These calculated values have been blurred a little, so none is exact.

Approximate r2SCAN+rVV10 puts the work of separation for Ta2C(01-11) (P-3m1)/YScO3(001) (Pnma) (remark: this method failed a lab check: work of separation) at 1.9 J/m².
The binding energy (positive if they attract) (Hf_Al(-1) + Hf_Al(0) → Hf_Al–Hf_Al(-1)) for a Hf atom occupying an Al lattice site neighboring a Hf atom occupying an Al lattice site in θ-Al2O3 (C2/m) (remark: the host may rearrange around Hf_Al–Hf_Al(-1)), according to approximate r²SCAN, is 0.9 eV.
Property: migration barrier (in all three dimensions); system: Co_i diffusion in ZnSe (q = +1, unpaired electrons: 2); approximate r²SCAN value: 0.53 eV.
For the electron barrier for HfB2/AlP(001) (remark: this method failed a lab check: a barrier's change between two contacts on one III–V crystal; this method failed a lab check: a barrier's change between two nitrides or other such compounds on Si or Ge), the approximate r2SCAN with HSE06 band edges value is 0.99 eV.
The approximate HSE data give the metastable transition level below conduction band (0/-1) for a Cd atom occupying a Ga lattice site neighboring a Be atom occupying a Ga lattice site in GaN as about 2.76 eV.
System: B in place of Ge or Si at the interface of Si0.5Ge0.5 on Si(110) (1.19×10¹⁴ per cm²) (remark: the alloy is an ordered stand-in); functional: approximate HSE; partition energy (inside Si0.5Ge0.5 less inside Si): about -0.33 eV.
The approximate r2SCAN with HSE06 band edges value of the hole barrier for Yb3Si5/Ga2AsSb(110) (remark: this method failed a lab check: a barrier's change between two contacts on one III–V crystal; this method failed a lab check: a barrier's change between two nitrides or other such compounds on Si or Ge) is 0.03 eV.
For a system consisting of CdSe0.125Te0.875/MgTe on CdTe(001), the approximate HSE06 + SOC hole barrier from the first layer into the second is 0.42 eV.
